{"compound": "CaThI6", "space_group": "Pmma", "method": "ML-r2SCAN+rVV10 and r2SCAN", "combined IR intensity of all vibrational modes [km/mol]": 1130}
{"compound": "orthorhombic cesium triiodide", "space_group": "Pnma", "method": "ML-r2SCAN+rVV10 and r2SCAN", "combined IR intensity of all vibrational modes [km/mol]": 226}
{"compound": "orthorhombic Mg2Ga2O5", "space_group": "Pbam", "method": "ML-r2SCAN", "combined IR intensity of all vibrational modes [km/mol]": 5478}
{"compound": "rhombohedral CsHf2Sb3O12", "space_group": "R-3c", "method": "ML-r2SCAN", "combined IR intensity of all vibrational modes [km/mol]": 16660}
{"compound": "monoclinic Fe4Ag4SbP7O28", "space_group": "P21", "method": "ML-r2SCAN+U and HSE06", "combined IR intensity of all vibrational modes [km/mol]": 32465}
{"compound": "monoclinic YBiAu2S4", "space_group": "P21/m", "method": "ML-r2SCAN+rVV10 and r2SCAN", "combined IR intensity of all vibrational modes [km/mol]": 2931}
{"compound": "trigonal SrMgCr2O8", "space_group": "P-3m1", "method": "ML-r2SCAN", "combined IR intensity of all vibrational modes [km/mol]": 8005}
{"compound": "orthorhombic Li3AsSe2S2", "space_group": "Pmn21", "method": "ML-r2SCAN", "combined IR intensity of all vibrational modes [km/mol]": 2108}
{"compound": "rhombohedral Al4B6O15", "space_group": "R3", "method": "ML-r2SCAN", "combined IR intensity of all vibrational modes [km/mol]": 22642}
{"compound": "monoclinic Ca8Ge11OsO32", "space_group": "C2/m", "method": "ML-r2SCAN", "combined IR intensity of all vibrational modes [km/mol]": 26057}
{"compound": "Sr2PbZrO6", "space_group": "P21/c", "method": "ML-r2SCAN and HSE06", "combined IR intensity of all vibrational modes [km/mol]": 10334}
{"compound": "NaCu3Zr2O6", "space_group": "C2/m", "method": "ML-r2SCAN", "combined IR intensity of all vibrational modes [km/mol]": 8208}